# Predictions of a model fitted to DFT (not first-principles results)

At the ML-DFT-r2SCAN level, SrTi11S11 (P4/nmm) shows a magnetization M of 0.000 μ_B/atom. According to ML-r²SCAN+rVV10, GeSn2Br6 (C2/m) has an average volume per atom of 31.2 Å3/atom.